Predictions of a model fitted to DFT for known or invented materials (not calculations)

[ML-HSE06 with spin–orbit coupling] AlxGa1−xAs (x = 0.4375)/In0.8125Al0.1875As0.9375P0.0625 heterostructure, strained to GaAs (001) (remark: this method failed a lab check): valence-band edge of Al0.4375Ga0.5625As above that of In0.8125Al0.1875As0.9375P0.0625 = -0.4 eV
[ML-HSE06 with spin–orbit coupling] InAs1−xPx (x = 0.625)/InxAl1−xAs (x = 0.8125) heterostructure, strained to InAs (001) (remark: this method failed a lab check): valence-band edge of InAs0.375P0.625 above that of In0.8125Al0.1875As = -0.1 eV
[ML-HSE06 with spin–orbit coupling] InxGa1−xAs (x = 0.8125)/InAs1−xPx (x = 0.25) heterostructure, strained to InAs0.875P0.125 (001) (remark: this method failed a lab check): valence-band edge of In0.8125Ga0.1875As above that of InAs0.75P0.25 = 0.1 eV
[ML-HSE06 with spin–orbit coupling] Zn0.5Cd0.5S/Hg0.0625Mg0.9375S on GaAs(001) (remark: this method failed a lab check): valence-band edge of Zn0.5Cd0.5S above that of Hg0.0625Mg0.9375S = 0.7 eV
[ML-HSE06 with spin–orbit coupling] GaAs1−xPx (x = 0.4375)/Al0.5Ga0.5As0.25P0.75 heterostructure, strained to GaAs (110) (remark: this method failed a lab check): valence-band edge of GaAs0.5625P0.4375 above that of Al0.5Ga0.5As0.25P0.75 = 0.4 eV
[ML-HSE06 with spin–orbit coupling] Si1−xGex (x = 0.9375)/Si1−xGex (x = 0.25) heterostructure, strained to Si0.25Ge0.75 (001) (remark: this method failed a lab check): valence-band edge of Si0.0625Ge0.9375 above that of Si0.75Ge0.25 = 0.5 eV
[ML-HSE06 with spin–orbit coupling] Al0.6875Ga0.3125P0.375Sb0.625/In0.25Al0.75As0.375Sb0.625 heterostructure, strained to In0.875Al0.125As (001) (remark: this method failed a lab check): valence-band edge of Al0.6875Ga0.3125P0.375Sb0.625 above that of In0.25Al0.75As0.375Sb0.625 = 0.0 eV
[ML-HSE06 with spin–orbit coupling] Al0.8125Ga0.1875P/In0.25Al0.1875Ga0.5625P on AlAs0.8125P0.1875(001) (remark: this method failed a lab check): valence-band edge of Al0.8125Ga0.1875P above that of In0.25Al0.1875Ga0.5625P = -0.3 eV
[ML-HSE06 with spin–orbit coupling] InxAl1−xP (x = 0.5625)/Hg0.25Zn0.4375Cd0.3125S heterostructure, strained to GaAs (110) (remark: this method failed a lab check): valence-band edge of In0.5625Al0.4375P above that of Hg0.25Zn0.4375Cd0.3125S = 0.6 eV
[ML-HSE06 with spin–orbit coupling] InxGa1−xP (x = 0.4375)/In0.5Al0.25Ga0.25As0.875Sb0.125 heterostructure, strained to InAs0.5P0.5 (001) (remark: this method failed a lab check): valence-band edge of In0.4375Ga0.5625P above that of In0.5Al0.25Ga0.25As0.875Sb0.125 = -0.2 eV
[ML-HSE06 with spin–orbit coupling] In0.375Ga0.625As0.125Sb0.875/InxAl1−xSb (x = 0.1875) heterostructure, strained to In0.3125Ga0.6875As0.625Sb0.375 (001) (remark: this method failed a lab check): valence-band edge of In0.375Ga0.625As0.125Sb0.875 above that of In0.1875Al0.8125Sb = 0.3 eV
[ML-HSE06 with spin–orbit coupling] InxGa1−xAs (x = 0.9375)/Hg0.5Cd0.5S0.6875Se0.3125 heterostructure, strained to InP (001) (remark: this method failed a lab check): valence-band edge of In0.9375Ga0.0625As above that of Hg0.5Cd0.5S0.6875Se0.3125 = 0.8 eV
[ML-HSE06 with spin–orbit coupling] GaAs1−xSbx (x = 0.9375)/AlSb heterostructure, strained to GaSb (110) (remark: this method failed a lab check): valence-band edge of GaAs0.0625Sb0.9375 above that of AlSb = 0.4 eV
[ML-HSE06 with spin–orbit coupling] ZnxCd1−xTe (x = 0.1875)/CdTe heterostructure, strained to GaSb (001) (remark: this method failed a lab check): valence-band edge of Zn0.1875Cd0.8125Te above that of CdTe = 0.0 eV
[ML-HSE06 with spin–orbit coupling] In0.875Ga0.125As/Al0.5625Ga0.4375As0.5Sb0.5 on Ge(110) (remark: this method failed a lab check): valence-band edge of In0.875Ga0.125As above that of Al0.5625Ga0.4375As0.5Sb0.5 = 0.0 eV
[ML-HSE06 with spin–orbit coupling] AlxGa1−xSb (x = 0.9375)/GaSb heterostructure, strained to In0.75Ga0.25As (001) (remark: this method failed a lab check): valence-band edge of Al0.9375Ga0.0625Sb above that of GaSb = -0.4 eV
[ML-HSE06 with spin–orbit coupling] InxGa1−xAs (x = 0.125)/InxAl1−xAs (x = 0.5) heterostructure, strained to InP (001) (remark: this method failed a lab check): valence-band edge of In0.125Ga0.875As above that of In0.5Al0.5As = 0.4 eV
[ML-HSE06 with spin–orbit coupling] AlxGa1−xAs (x = 0.8125)/InP heterostructure, strained to InP0.9375Sb0.0625 (001) (remark: this method failed a lab check): valence-band edge of Al0.8125Ga0.1875As above that of InP = 0.2 eV
[ML-HSE06 with spin–orbit coupling] Zn0.0625Mg0.9375Te/CdSe0.6875Te0.3125 on MgS0.3125Te0.6875(001) (remark: this method failed a lab check): valence-band edge of Zn0.0625Mg0.9375Te above that of CdSe0.6875Te0.3125 = -0.2 eV
[ML-HSE06 with spin–orbit coupling] In0.375Ga0.625As0.6875Sb0.3125/InxAl1−xAs (x = 0.4375) heterostructure, strained to InP (001) (remark: this method failed a lab check): valence-band edge of In0.375Ga0.625As0.6875Sb0.3125 above that of In0.4375Al0.5625As = 0.7 eV
[ML-HSE06 with spin–orbit coupling] GaAs/In0.9375Ga0.0625As0.125P0.875 heterostructure, strained to In0.125Ga0.875P (110) (remark: this method failed a lab check): valence-band edge of GaAs above that of In0.9375Ga0.0625As0.125P0.875 = 0.2 eV
[ML-HSE06 with spin–orbit coupling] Al0.3125Ga0.6875As0.4375Sb0.5625/In0.5Al0.25Ga0.25As heterostructure, strained to InP (001) (remark: this method failed a lab check): valence-band edge of Al0.3125Ga0.6875As0.4375Sb0.5625 above that of In0.5Al0.25Ga0.25As = 0.5 eV
[ML-HSE06 with spin–orbit coupling] Si0.125Ge0.875/GaAs0.0625Sb0.9375 on GaAs(001) (remark: this method failed a lab check): valence-band edge of Si0.125Ge0.875 above that of GaAs0.0625Sb0.9375 = -0.5 eV
[ML-HSE06 with spin–orbit coupling] Si1−xGex (x = 0.625)/Ge heterostructure, strained to Si0.71875Ge0.28125 (001) (remark: this method failed a lab check): valence-band edge of Si0.375Ge0.625 above that of Ge = -0.4 eV
[ML-HSE06 with spin–orbit coupling] CdS0.875Se0.125/In0.6875Ga0.3125As on InP(001) (remark: this method failed a lab check): valence-band edge of CdS0.875Se0.125 above that of In0.6875Ga0.3125As = -1.3 eV
[ML-HSE06 with spin–orbit coupling] In0.1875Al0.125Ga0.6875As0.625P0.375/InxAl1−xP (x = 0.25) heterostructure, strained to Si0.25Ge0.75 (001) (remark: this method failed a lab check): valence-band edge of In0.1875Al0.125Ga0.6875As0.625P0.375 above that of In0.25Al0.75P = 0.7 eV
[ML-HSE06 with spin–orbit coupling] HgxCd1−xS (x = 0.5)/In0.3125Ga0.6875As0.9375Sb0.0625 heterostructure, strained to InP (110) (remark: this method failed a lab check): valence-band edge of Hg0.5Cd0.5S above that of In0.3125Ga0.6875As0.9375Sb0.0625 = -1.0 eV
[ML-HSE06 with spin–orbit coupling] HgxZn1−xTe (x = 0.125)/CdxMg1−xS (x = 0.5625) heterostructure, strained to ZnTe (110) (remark: this method failed a lab check): valence-band edge of Hg0.125Zn0.875Te above that of Cd0.5625Mg0.4375S = 1.6 eV
[ML-HSE06 with spin–orbit coupling] In0.625Al0.0625Ga0.3125P/GaAs heterostructure, strained to In0.3125Al0.6875P (001) (remark: this method failed a lab check): valence-band edge of In0.625Al0.0625Ga0.3125P above that of GaAs = -0.5 eV
[ML-HSE06 with spin–orbit coupling] Si1−xGex (x = 0.125)/Si1−xGex (x = 0.3125) heterostructure, strained to Si0.625Ge0.375 (001) (remark: this method failed a lab check): valence-band edge of Si0.875Ge0.125 above that of Si0.6875Ge0.3125 = -0.1 eV
[ML-HSE06 with spin–orbit coupling] InP1−xSbx (x = 0.9375)/CdxMg1−xTe (x = 0.5625) heterostructure, strained to CdTe (001) (remark: this method failed a lab check): valence-band edge of InP0.0625Sb0.9375 above that of Cd0.5625Mg0.4375Te = 1.0 eV
[ML-HSE06 with spin–orbit coupling] InxAl1−xAs (x = 0.1875)/GaP1−xSbx (x = 0.5625) heterostructure, strained to InP (001) (remark: this method failed a lab check): valence-band edge of In0.1875Al0.8125As above that of GaP0.4375Sb0.5625 = -0.7 eV